Wherever a method is named below, the value is a machine-learned estimate of what it would give, not a calculation or measurement. Some random noise has been added.

With exchange and correlation described by ML-predicted r2SCAN, the solute segregation energy (energy with the dopant at its preferred interface site less that with it in the semiconductor) for the As_Si substitutional defect at the boundary between Si(001) and a film of amorphous Hf2La2O7 (remark: an idealized interface; a learned potential made the glass) is -0.14 eV.
Density functional theory with ML-predicted r2SCAN puts the minimum segregation energy (interface minus semiconductor interior, at the most favourable site) for an interstitial vanadium atom placed at the Mo3Si-on-Si(110) interface (remark: an idealized interface) at -2.5 eV.
Based on ML-predicted r2SCAN, the interfacial segregation energy for an interface between ZrSi2 and Si(110) containing the Na_i defect (remark: an idealized interface) is estimated at -2.2 eV.
Our ML-predicted r2SCAN estimate of the bulk-to-interface segregation energy for C on a host lattice site sitting between the Ti5Sn3 film and the Si(001) surface (remark: an idealized interface) is -1.2 eV.
In ML-predicted r2SCAN, the interface segregation energy (lowest-energy interface site minus semiconductor bulk site) associated with a single B atom replacing Si at the interface of Si(001) with an overlayer of Pb (remark: an idealized interface) is -0.40 eV.
Note on B at an interstitial site at the boundary between SiGe(110) and a film of Mo3Si (remark: an idealized interface): segregation energy (final minus initial energy as the dopant leaves the semiconductor interior for the best interface site) with ML-predicted r2SCAN is -2.7 eV.
For Fe at an interstitial site at the interface of WSi2 on Si(001) (remark: an idealized interface), the minimum segregation energy (interface minus semiconductor interior, at the most favourable site) at the ML-predicted r2SCAN level of theory is -1.9 eV.
In ML-predicted r2SCAN, the dopant segregation energy associated with the Al-on-Si substitution at the Si(001) face beneath a layer of AuSn (remark: an idealized interface) is -1.43 eV.
This section concerns an interface between Ta and Si(110) containing As occupying one Si site (remark: an idealized interface), whose dopant segregation energy in ML-predicted r2SCAN is about -0.90 eV.
In this work, the segregation energy for the Ni_i defect placed at the Mg (hcp)-on-SiGe(001) interface (remark: an idealized interface) at the ML-predicted r2SCAN level is -1.2 eV.
For the Ru_i defect at an interface site in the Ir/Si(001) stack (remark: an idealized interface), the segregation energy expected from ML-predicted r2SCAN is -2.4 eV.
If you need the bulk-to-interface segregation energy for Hf at an interstitial site at the interface between Ir2Si (Co2Si type) and Si(110) (remark: an idealized interface), ML-predicted r2SCAN gives -3.55 eV.
Entry for the Ga_Si substitutional defect at the boundary between Si(001) and a film of ScNiSi (relaxed from COD 1523283) (remark: an idealized interface): ML-predicted r2SCAN segregation energy (best interface site versus semiconductor bulk, negative values favour pile-up) = -1.2 eV.
The predicted segregation energy per dopant atom for the Be/Si(110) heterointerface hosting one Au atom in an interstitial position (remark: an idealized interface), using ML-predicted r2SCAN, is -1.7 eV.
As for C at a site normally held by Si at the interface of Er on Si(001) (remark: an idealized interface), the best-site segregation energy (interface minus semiconductor interior) with ML-predicted r2SCAN comes out at -1.8 eV.
For the H interstitial at the NiAs2 (relaxed from COD 9012572)/Si(001) interface (remark: an idealized interface), the interfacial segregation energy expected from ML-predicted r2SCAN is -1.4 eV.
Density functional theory with ML-predicted r2SCAN puts the minimum segregation energy (interface minus semiconductor interior, at the most favourable site) for one C atom in place of a host Si atom at the amorphous B0.9Hf0.1O1.55/Si(001) interface (remark: an idealized interface; a learned potential made the glass) at -1.2 eV.
